# Machine-learning estimates (not first-principles results)

ML-r2SCAN+rVV10 run on C4H6MnN6O3 in P2_1/c finished: electron effective mass = 7 m_0
ML-r²SCAN run on Li4Al3B2 in P4/mmm, neutral Al vacancy (VAl), Al-rich chemical potentials finished: formation energy E_f = 1.4 eV
ML-r2SCAN+rVV10 with HSE06 band edges run on Sr4Sb2O in I4/mmm, Sr self-interstitial (Sr_i), in the growth limit that most favours this defect (remark: further charges may be stable) finished: energy of defect formation with the Fermi level at the gap centre = 0.6 eV
ML-r2SCAN+rVV10 run on Pmn21 Cu2CdSiSe4(010) on Fm-3m YP(100) (remark: this method failed a lab check) finished: work of separation per unit area = 0.6 J/m^2
ML-r²SCAN run on amorphous La0.62Si0.31Al0.07O1.2N0.3 (remark: a learned potential made the glass) finished: predicted E_gap (incl. tail states) = 3.2 eV
ML-r2SCAN+rVV10, quasi-harmonic to first order run on Na2BeF4 in Pmc21 finished: mean linear thermal expansion coefficient at 300 K from r2SCAN = 26 10⁻⁶/K
ML-r2SCAN+rVV10 run on BeTl3SbSe4 in R-3c, (11-20) surface, from the bulk band edges finished: ionization potential = 4.5 eV
ML-r²SCAN run on Li2Y6Cl11O4F in P42_12 (remark: without LO-TO splitting) finished: highest optical phonon frequency at Γ = 641 1/cm
ML-r²SCAN run on HfNb2SnH6 in I4/mmm, (101) surface finished: surface energy σ = 0.9 J/m^2
ML-r2SCAN+rVV10 run on C8H4O4Zn in P2_1/c finished: hole effective mass mp* = 9 m_0
an ML model of the study of a defect (r2SCAN, against HSE06's band edges, with one trapped carrier's self-interaction removed) run on Mg2SeS in I-42d, Nb-on-Mg substitution (NbMg) (remark: further charges may be stable) finished: defect formation energy (DFE) with EF at the center of the band gap, under defect-favoring growth conditions = 1.9 eV
ML-r²SCAN run on RbLi2VS4 in Ama2 finished: bulk modulus B = 20 GPa
ML-r2SCANh run on TaSbAsP3Ru2 in R3m finished: predicted energy gap = 0.2 eV
ML-r²SCAN run on Rb3TeF8 in I-42m finished: electron effective mass = 9 m_0
ML-r²SCAN run on LaY(BO3)2 in Pmn2_1, (110) surface finished: surface energy σ = 1.0 J/m^2
ML-HSE06 + spin-orbit coupling run on In0.0625Al0.9375Sb/In0.5Ga0.5As0.875P0.125 on InAs(001) (remark: this method failed a lab check) finished: valence band step from the second layer to the first layer = 0.1 eV
ML-r²SCAN run on Na3Ga4CuAs3F in P-1, (101) surface finished: ionization potential = 3.7 eV
ML-r2SCAN+rVV10 with HSE06 band edges run on monolayer ZrS2/Cd(10-10) (remark: this method failed a lab check) finished: n-type Schottky barrier = 0.3 eV
ML-r2SCAN+rVV10 with HSE06 band edges run on monoclinic HfZrO4(10-2) [ferroelectric hafnia (210)] with a monoclinic Y2SiO5(10-1) overlayer finished: valence band step from the substrate to the film = -0.4 eV
ML-r2SCAN+rVV10 run on 2L-In2Zr2O5(OH)4 (SG 1) (remark: this method failed a lab check) finished: separation energy per unit area = 0.56 J/m^2
ML-r²SCAN run on Bi4B7CrO18 in P2, neutral O vacancy (VO), O-rich chemical potentials finished: formation energy E_f = 4.7 eV
ML-r2SCAN+rVV10 run on PbSn2Te3 in Cmc2_1 finished: formation energy from the elements = -0.3 eV per atom
ML-r²SCAN run on Na impurity in Ag at T = 750 K finished: free energy change per solute atom on segregation from the bulk to grain boundaries = -0.2 eV
ML-r2SCAN+rVV10 with HSE06 band edges run on monoclinic AlWO4(20-1) with a tetragonal ZrSiS(001) overlayer (remark: this method failed a lab check) finished: n-type Schottky barrier = 0.2 eV
ML-r²SCAN run on amorphous Sc2O3/Al2O3/Ta2O5-doped SiO2 (11.5 mol% Sc2O3, 7.3 mol% Al2O3 and 2.4 mol% Ta2O5) (remark: a learned potential made the glass) finished: predicted E_gap (incl. tail states) = 4.3 eV
ML-r²SCAN run on La2Co3Ni10Ir in P6/mmm, (10-11) surface finished: work function Φ = 3.8 eV
ML-r²SCAN run on Ti2Pt in Pnma finished: intrinsic resistivity at 300 K = 65 μΩ-cm
ML-RPBE run on ThAl3 in Cmcm, (130) surface finished: CO adsorption energy using the revised PBE functional of Hammer, Hansen and Nørskov = -1.2 eV
ML-r2SCAN+rVV10 run on HfSnTe3 in Pnma, (201) surface finished: ionization potential = 4.8 eV
ML-r²SCAN run on amorphous Co78Cr17Hf5 (remark: a learned potential made the glass) finished: ΔEf = 0.2 eV per atom
ML-r²SCAN run on amorphous La2O3-ZrO2-HfO2-Ta2O5 (32.7 mol% HfO2, 18.3 mol% La2O3 and 12.4 mol% Ta2O5, balance ZrO2) (remark: a learned potential made the glass) finished: static relative permittivity = 22
ML-r2SCAN+rVV10 with HSE06 band edges run on Ca6Sb2AsP in P2_1/c, O-on-Sb substitution (OSb) (remark: further charges may be stable) finished: ε(0/-1) − Ev = 1.6 eV